KTaO₃/LaAlₓLu₁₋ₓO₃ (x = 0.5) grown on Sr₀.₅Pb₀.₅SnO₃(001); an ML model of a dielectric-dependent hybrid + SOC (remark: this method failed a lab check); hole barrier from the first layer into the second -0.14 eV
Ba0.5Ca0.5HfO3/KTa0.75Nb0.25O3 on SrTiO3(001); an ML model of a dielectric-dependent hybrid + SOC (remark: this method failed a lab check); hole barrier from the first layer into the second -0.04 eV
AgTaO₃/BaₓSr₁₋ₓGeO₃ (x = 0.5) grown on PbZr₀.₅Ti₀.₅O₃(001); an ML model of a dielectric-dependent hybrid + SOC (remark: this method failed a lab check); hole barrier from the first layer into the second 0.20 eV
β-AlGaO₃/β-Ga₂O₃ grown on β-Al₀.₂₅Ga₁.₇₅O₃(001); an ML model of a dielectric-dependent hybrid + SOC (remark: this method failed a lab check); hole barrier from the first layer into the second -0.10 eV
β-Al₁.₅In₀.₂₅Ga₀.₂₅O₃/β-AlGaO₃ grown on β-Al₀.₂₅In₀.₂₅Ga₁.₅O₃(010); an ML model of a dielectric-dependent hybrid + SOC (remark: this method failed a lab check); hole barrier from the first layer into the second -0.20 eV
Ca0.5Pb0.5TiO3/KTaO3 on PbHf0.25Sn0.75O3(001); an ML model of a dielectric-dependent hybrid + SOC (remark: this method failed a lab check); hole barrier from the first layer into the second 1.06 eV
Sr₀.₅Pb₀.₅Zr₀.₇₅Hf₀.₂₅O₃/SrZrO₃ grown on Ba₀.₅Sr₀.₅TiO₃(001); an ML model of a dielectric-dependent hybrid + SOC (remark: this method failed a lab check); hole barrier from the first layer into the second 1.36 eV
BaHf0.5Ti0.5O3/LaScO3 on Ca0.5Pb0.5Zr0.5Hf0.5O3(001); an ML model of a dielectric-dependent hybrid + SOC (remark: this method failed a lab check); hole barrier from the first layer into the second -0.03 eV